Surrogate-model predictions

ML-estimated r2SCAN+rVV10 predicts that Fm-3m NiSi2(111) on Pm-3m Ti3AlC(111) has a W<sub>sep</sub> of 3.43 J m-2. ML-estimated r2SCAN+rVV10 predicts that Ibam Ba<sub>2</sub>ZnBi<sub>2</sub> (110) covered by R-3m GaGeTe (0001) has a W<sub>sep</sub> of 0.35 J m-2.